Machine-learning estimates, not calculations

{"compound": "Hf (0001)/MnP-structured NiSi (210)", "method": "ML-r2SCAN+rVV10", "remark": "this method has passed no lab check, and failed one on pairs that react", "work of separation [J/m²]": 3.84}
{"compound": "Fm-3m Al(100) on P6/mmm LaGa2(10-12)", "method": "ML-r2SCAN+rVV10", "work of separation [J/m²]": 1.84}